- CuMn4InSe8 (#216), (3 1 1) surface plane: ML-r²SCAN surface formation energy 0.46 J/m²
- C14H15NOS (Pc), (010) surface: ML-r²SCAN surface formation energy 0.05 J/m²
- Ba2As2S6 (#2), (1 0 1) surface plane: ML-r²SCAN+rVV10 surface formation energy 0.34 J/m²
- MnGa3 (P-1), (010) surface: ML-r²SCAN surface formation energy 0.88 J/m²
- ZnTiO3 (#12), (1 0 0) surface plane: ML-GGA-PBEsol surface formation energy 0.58 J/m²
- RbLiCrO4 (#173), (10-10) surface plane: ML-r²SCAN surface formation energy 0.36 J/m²
- Sm4N3 (#166), (0001) surface plane: ML-r²SCAN+D4 surface formation energy 1.03 J/m²
- In2PAs (#156), (11-20) surface plane: ML-r²SCAN+rVV10 surface formation energy 0.69 J/m²
- LaTa4N6 (Cmcm), (010) surface: ML-r²SCAN surface formation energy 1.66 J/m²
- Sr4Zn4Ge19 (R3c), (11-20) surface: ML-r²SCAN surface formation energy 0.83 J/m²
- Am(CN2)Cl (#11), (0 0 1) surface plane: ML-r²SCAN surface formation energy 0.37 J/m²
- CaZr5N6 (#12), (2 0 1) surface plane: ML-r²SCAN surface formation energy 1.79 J/m²
- GaGe3N5 (P21), (100) surface: ML-r²SCAN surface formation energy 1.64 J/m²
- TaV5W4 (#123), (2 1 0) surface plane: ML-r²SCAN surface formation energy 3.23 J/m²
- Zr2S3 (#12), (1 3 1) surface plane: ML-r²SCAN+rVV10 surface formation energy 0.75 J/m²
- Y4Hf5SnGeN7 (#160), (0001) surface plane: ML-r²SCAN surface formation energy 1.02 J/m²
- Ag4In (#2), (1 1 3) surface plane: ML-RPBE surface formation energy 0.50 J/m²
- Dy2LuPS3 (#12), (1 0 -1) surface plane: ML-r²SCAN+rVV10 surface formation energy 0.77 J/m²
- Rb3As4OBr6F7 (P1), (021) surface: ML-r²SCAN surface formation energy 0.09 J/m²
- Zn3In4Cu3Ge6 (#164), (21-30) surface plane: ML-r²SCAN surface formation energy 0.65 J/m²
- RhPdTe (#62), (2 1 0) surface plane: ML-r²SCAN surface formation energy 0.69 J/m²
- MoMg2 (#63), (1 7 0) surface plane: ML-r²SCAN surface formation energy 1.18 J/m²
- TiFePt3 (#15), (0 1 0) surface plane: ML-r²SCAN surface formation energy 2.09 J/m²
- CeAsS (#129), (1 1 1) surface plane: ML-r²SCAN+rVV10 surface formation energy 0.81 J/m²